Estimated by a model fitted to DFT

1. Sr(111) on B-ended YB2(0001) (aluminium diboride structure): estimated r2SCAN+rVV10 (remark: this method has passed no lab check, and failed one on pairs that react) interface separation energy 3.23 J/m2
2. tetragonal AgIn₅Se₈(001)/cubic RbGeI₃(100): estimated r2SCAN+rVV10 work of separation per unit area 0.25 J/m2